Estimated by a model fitted to DFT

## 4H-silicon carbide [P6_3mc], carbon-site barium paired with silicon-site phosphorus
ML-HSE06 hybrid DFT results
remark: shallow levels aren't counted
trap level Et − Ev (-/0): 1.96 eV

## cassiterite (tin dioxide), oxygen-site arsenic paired with tin-site silicon
ML-estimated HSE06 hybrid DFT results
remark: shallow levels aren't counted
trap level Et − Ev (3+/5+): 1.01 eV

## HfZrO4 (HZO) [Pc], hafnium-site beryllium paired with an interstitial fluorine atom, ordered alloy structure
ML-HSE06 hybrid DFT results
remark: shallow levels aren't counted
trap level Et − Ev (3-/-): 2.01 eV

## rutile (titanium dioxide), titanium-site gallium paired with oxygen-site selenium
ML-predicted HSE06 hybrid DFT results
remark: shallow levels aren't counted
trap level Et − Ev (+/3+): 0.92 eV

## ZB gallium arsenide, arsenic-site tellurium paired with an interstitial beryllium atom
estimated HSE06 hybrid DFT results
remark: shallow levels aren't counted
trap level Et − Ev (+/3+): 0.5 eV

## monoclinic zirconia [P2_1/c], zirconium-site scandium paired with an interstitial vanadium atom
ML-predicted HSE06 hybrid DFT results
remark: shallow levels aren't counted
trap level Et − Ev (2-/-): 5.02 eV

## α-alumina [R-3c], interstitial copper atom paired with an interstitial nitrogen atom
ML-estimated HSE06 hybrid DFT results
remark: shallow levels aren't counted
trap level Et − Ev (2-/0): 7.53 eV

## diamond cubic Si [Fd-3m], vacancy of Si next to interstitial Co
ML-HSE06 hybrid DFT results
remark: shallow levels aren't counted
trap level Et − Ev (-/0): 0.68 eV

## wurtzite gallium nitride [P6_3mc], gallium-site hafnium paired with gallium-site manganese
ML-estimated HSE06 hybrid DFT results
remark: shallow levels aren't counted
trap level Et − Ev (0/+): 1.2 eV

## tetragonal strontium titanate [I4/mcm], oxygen-site gallium paired with an oxygen monovacancy
ML-estimated HSE06 hybrid DFT results
remark: shallow levels aren't counted
trap level Et − Ev (+/2+): 2.38 eV

## β-Ga2O3 [C2/m], F on O's site next to W on Ga's site
ML-predicted HSE06 hybrid DFT results
remark: shallow levels aren't counted
trap level Et − Ev (3+/4+): 1.4 eV

## ferroelectric orthorhombic hafnium oxide, hafnium-site phosphorus paired with an interstitial fluorine atom
ML-predicted HSE06 hybrid DFT results
remark: shallow levels aren't counted
trap level Et − Ev (0/+): 0.99 eV

## alpha-germanium, substitutional gold dopant paired with a substitutional gallium dopant
ML-HSE06 hybrid DFT results
remark: shallow levels aren't counted
trap level Et − Ev (2-/-): 0.51 eV

## 2H-aluminum nitride, aluminum-site yttrium paired with an interstitial sodium atom
estimated HSE06 hybrid DFT results
remark: shallow levels aren't counted
trap level Et − Ev (-/+): 5.27 eV

## hexagonal lanthanum oxide [P-3m1], lanthanum-site magnesium paired with lanthanum-site titanium
ML-HSE06 hybrid DFT results
remark: shallow levels aren't counted
trap level Et − Ev (-/0): 4.03 eV

## 2H-WS2 [P63/mmc], La on W's site next to O on S's site
ML-predicted HSE06 hybrid DFT results
remark: shallow levels aren't counted
trap level Et − Ev (2-/-): 1.07 eV

## zinc-blende ZnSe [F-43m], Ga on Se's site next to Re on Zn's site
ML-HSE06 hybrid DFT results
remark: shallow levels aren't counted
trap level Et − Ev (0/+): 0.95 eV

## cubic indium oxide, indium-site beryllium paired with indium-site carbon
ML-estimated HSE06 hybrid DFT results
remark: shallow levels aren't counted
trap level Et − Ev (0/+): 1.25 eV

## alpha-quartz SiO2 [P3221], B on Si's site next to Ca on Si's site
estimated HSE06 hybrid DFT results
remark: shallow levels aren't counted
trap level Et − Ev (-/0): 2.61 eV

## Si2N2O [Cmc21], F on O's site next to Te on N's site
estimated HSE06 hybrid DFT results
remark: shallow levels aren't counted
trap level Et − Ev (2-/0): 5.56 eV

## periclase (magnesium oxide), magnesium-site scandium paired with magnesium-site zirconium
ML-HSE06 hybrid DFT results
remark: shallow levels aren't counted
trap level Et − Ev (-/0): 6.41 eV

## bixbyite yttrium oxide, oxygen-site fluorine paired with yttrium-site indium
ML-HSE06 hybrid DFT results
remark: shallow levels aren't counted
trap level Et − Ev (-/+): 4.7 eV

## ZrSiO4 [I41/amd], F on O's site next to Mo on Si's site
estimated HSE06 hybrid DFT results
remark: shallow levels aren't counted
trap level Et − Ev (-/+): 4.89 eV

## beta-silicon nitride [P6_3/m], silicon-site aluminum paired with nitrogen-site sulfur
surrogate HSE06 hybrid DFT results
remark: shallow levels aren't counted
trap level Et − Ev (2-/0): 5.14 eV